Q: What does ML-r2SCAN with HSE06 band edges give for the LaC2/InP(100) interface (remark: this method failed a lab check)?
A: The electron barrier is 0.03 eV.

Task: estimate the ML-r2SCAN+rVV10 result for Al–Si–O–N glass (28.2 at.% Al, 14.5 at.% Si, 29.2 at.% O and 28.1 at.% N) (remark: a learned potential made the glass).
Answer: density 3.03 g/cm³

Q: What does ML-HSE06+D3 give for tetragonal Sc4AsTe3 [I4/mmm, #139]?
A: The predicted band gap is 0.00 eV.

Q: What does ML-r2SCAN+rVV10 with HSE06 band edges give for orthorhombic CsO(010) covered by rhombohedral NaInSe2(10-14), lattice match 3?
A: The valence offset (film less substrate) is -1.01 eV.

Task: estimate the ML-r2SCAN+rVV10 result for the (111) surface of KSrB3O6 [C2221] (from the bulk band edges).
Answer: ionization energy 6.16 eV

Q: What does ML-r2SCAN+rVV10 with HSE06 band edges give for a Mg-on-Ga substitution (MgGa) in monoclinic GaLaSe3 [C2/m, #12] (in the growth environment that most promotes this defect) (remark: further charges may be stable)?
A: The formation energy with Fermi level in mid gap is 0.49 eV.

Q: What does ML-r2SCAN+rVV10 give for tetragonal nickel mononitride [P4/nmm, #129]?
A: The bulk modulus is 143 GPa.

Task: estimate the ML-r2SCAN with HSE06 band edges result for a Cr-on-Hf substitution (CrHf) in monoclinic Hf3O3N2 [Cm, #8] (in the growth environment that most promotes this defect) (remark: further charges may be stable).
Answer: formation energy with Fermi level in mid gap 2.34 eV

Q: What does ML-r2SCAN+rVV10 give for the (100) face of monoclinic In2ZnGd [C2/m, #12]?
A: The surface energy is 1.05 J/m2.

Q: What does ML-r2SCAN+rVV10 with HSE06 band edges give for the H interstitial (H_i) in tetragonal Ga3TaLiBr11 [I4_1/a, #88] (remark: further charges may be stable)?
A: The transition level above valence band (+1/0) is 0.93 eV.

Q: What does ML-GW (G₀W₀@HSE06) give for monoclinic TaInTl2S5 [C2/m, #12]?
A: The predicted band gap is 1.45 eV.

Task: estimate the ML-r2SCAN+rVV10 result for trigonal MgO2H2(0001)/rhombohedral BiI3(01-12), lattice match 2 (remark: this method failed a lab check).
Answer: work of separation 0.13 J/m²